# Output of a DFT surrogate for possibly hypothetical materials

rhombohedral AlF$_3$ (10$\bar{1}$1)/orthorhombic MoO$_3$ (100) heterojunction / ML-r2SCAN+rVV10 with HSE06 band edges / valence offset (film less substrate) -2.44 eV
Au3Ti on amorphous SiO2 / ML-DFT (r2SCAN) (remark: a learned potential made the glass) / unrelaxed work of separation 0.58 J/m²
barium oxide Ba$_2$O$_3$ in R$\bar{3}$, rhombohedral / ML-hybrid DFT (HSE06) / electronic permittivity 3.34
C$_2$H$_2$Cl$_2$N$_2$PbSe$_2$ in P2$_1$2$_1$2$_1$, orthorhombic / ML-r2SCAN+rVV10 / estimated band gap 2.64 eV
CdHg$_2$Te$_2$S in Cmc2$_1$, orthorhombic, point defect Cl$_\text{i}$ / an ML model of the study of a defect (r2SCAN+rVV10, against HSE06's band edges) (remark: further charges may be stable) / defect's formation energy in mid-gap, under the growth that favours it 1.15 eV
HfLi$_2$GeO$_5$ in P4$_3$2$_1$2, tetragonal / ML-DFT (r2SCAN) / estimated band gap 4.92 eV
Na$_2$CuP$_4$O$_{12}$ in P2$_1$/c, monoclinic, sodium vacancy (V$_\text{Na}$) diffusion, ion charge: 1, path: the easiest / ML-HSE06 on a learned potential's paths / migration barrier 0.79 eV
Ag$_3$Sb/AlGaN$_2$ (10$\bar{1}$0) interface / ML-r2SCAN with HSE06 band edges (remark: this method failed a lab check) / electron barrier 2.09 eV